Surrogate-model predictions

At the ML-predicted HSE06 level, the V_O defect next to one N atom in an interstitial position in baddeleyite-type HfO2 (remark: shallow levels aren't counted) shows a +4/+3 transition level relative to the CBM (downward) of 4.4 eV.
At the ML-HSE06 level, the nearest-neighbour configuration of the Ge-on-Si substitution and B substituting for Si in 3C-SiC shows a charge-conserving binding energy for B_Si(0) + Ge_Si(0) → B_Si–Ge_Si(0) of 0 eV.